Neural-network predictions for materials that may not exist:

diamond(111) covered by V3B2 by ML-DFT-r2SCAN -> interfacial energy 3.7 J m-2
ZnO(0001) covered by NbSi2 by ML-DFT-r2SCAN -> interfacial energy -0.1 J m-2
GaAs(100) covered by ScAg4 by ML-DFT-r2SCAN -> interfacial energy 0.3 J m-2
ZnS(001) covered by PdSn3 by ML-DFT-r2SCAN -> interfacial energy 0.7 J m-2
InGaP2(001) covered by MoN by ML-DFT-r2SCAN -> interfacial energy -2.3 J m-2
LaRh2 on AlGaN2(000-1) by ML-DFT-r2SCAN -> interfacial energy 1.3 J m-2
Si(100) covered by ScRh by ML-DFT-r2SCAN -> interfacial energy 0.4 J m-2
AlGaSb2(110) covered by Ta by ML-DFT-r2SCAN -> interfacial energy 0.8 J m-2
AlGaAs2(001) covered by TiIr by ML-DFT-r2SCAN -> interfacial energy 0.8 J m-2
ZrB2 on InP(110) by ML-DFT-r2SCAN -> interfacial energy 1.5 J m-2
GaP(100) covered by Cu2As by ML-DFT-r2SCAN -> interfacial energy 0.5 J m-2
c-BN(001) covered by Ni2In3 by ML-DFT-r2SCAN -> interfacial energy 5.0 J m-2